Output of a DFT surrogate for known or invented materials (not calculations)

- BL MgCu3Br2(OH)6: ML-r²SCAN+rVV10 (remark: this method failed a lab check) interfacial work of separation 0.68 J/m^2
- BL La2I5: ML-r²SCAN+rVV10 (remark: this method failed a lab check) interfacial work of separation 0.22 J/m^2
- bilayer LaS3: ML-r²SCAN+rVV10 (remark: this method failed a lab check) interfacial work of separation 0.30 J/m^2
- BL YCI: ML-r²SCAN+rVV10 (remark: this method failed a lab check) interfacial work of separation 0.24 J/m^2
- BL InSe: ML-r²SCAN+rVV10 (remark: this method failed a lab check) interfacial work of separation 0.24 J/m^2
- BL CuInGaS4: ML-r²SCAN+rVV10 (remark: this method failed a lab check) interfacial work of separation 0.33 J/m^2
- BL TiBr2: ML-r²SCAN+rVV10 (remark: this method failed a lab check) interfacial work of separation 0.20 J/m^2
- BL Cr3Cl4: ML-r²SCAN+rVV10 (remark: this method failed a lab check) interfacial work of separation 0.23 J/m^2
- BL SnAl2S4: ML-r²SCAN+rVV10 (remark: this method failed a lab check) interfacial work of separation 0.31 J/m^2
- BL Al2Si4O11: ML-r²SCAN+rVV10 (remark: this method failed a lab check) interfacial work of separation 0.24 J/m^2
- BL CaBr2(H2O)2: ML-r²SCAN+rVV10 (remark: this method failed a lab check) interfacial work of separation 0.37 J/m^2
- bilayer AgC2S2O6F6: ML-r²SCAN+rVV10 (remark: this method failed a lab check) interfacial work of separation 0.16 J/m^2
- BL TaMoTe4: ML-r²SCAN+rVV10 (remark: this method failed a lab check) interfacial work of separation 0.37 J/m^2
- BL BrSe2: ML-r²SCAN+rVV10 (remark: this method failed a lab check) interfacial work of separation 0.26 J/m^2
- bilayer GaGeSe: ML-r²SCAN+rVV10 (remark: this method failed a lab check) interfacial work of separation 0.25 J/m^2
- bilayer InSeTe3: ML-r²SCAN+rVV10 (remark: this method failed a lab check) interfacial work of separation 0.33 J/m^2
- BL As2S3 (SG #2): ML-r²SCAN+rVV10 (remark: this method failed a lab check) interfacial work of separation 0.26 J/m^2
- BL Tl2Te5: ML-r²SCAN+rVV10 (remark: this method failed a lab check) interfacial work of separation 0.37 J/m^2
- BL Bi2Se2Te: ML-r²SCAN+rVV10 (remark: this method failed a lab check) interfacial work of separation 0.29 J/m^2
- BL ZnNiO4: ML-r²SCAN+rVV10 (remark: this method failed a lab check) interfacial work of separation 0.49 J/m^2
- BL Ni2SbTe2: ML-r²SCAN+rVV10 (remark: this method failed a lab check) interfacial work of separation 0.42 J/m^2
- BL ZnGa2O4: ML-r²SCAN+rVV10 (remark: this method failed a lab check) interfacial work of separation 0.45 J/m^2
- BL PtTe: ML-r²SCAN+rVV10 (remark: this method failed a lab check) interfacial work of separation 0.71 J/m^2
- BL W2GeCl10: ML-r²SCAN+rVV10 (remark: this method failed a lab check) interfacial work of separation 0.21 J/m^2
- bilayer YF3: ML-r²SCAN+rVV10 (remark: this method failed a lab check) interfacial work of separation 0.38 J/m^2
- BL AlO(ONa): ML-r²SCAN+rVV10 (remark: this method failed a lab check) interfacial work of separation 0.37 J/m^2
- BL KSb3H3S3: ML-r²SCAN+rVV10 (remark: this method failed a lab check) interfacial work of separation 0.31 J/m^2
- BL TaPd2Te2: ML-r²SCAN+rVV10 (remark: this method failed a lab check) interfacial work of separation 0.37 J/m^2
- bilayer FeI3: ML-r²SCAN+rVV10 (remark: this method failed a lab check) interfacial work of separation 0.21 J/m^2
- BL Bi2Se3 (SG #2): ML-r²SCAN+rVV10 (remark: this method failed a lab check) interfacial work of separation 0.29 J/m^2
- BL LaBr3: ML-r²SCAN+rVV10 (remark: this method failed a lab check) interfacial work of separation 0.29 J/m^2
- bilayer GeAs2: ML-r²SCAN+rVV10 (remark: this method failed a lab check) interfacial work of separation 0.32 J/m^2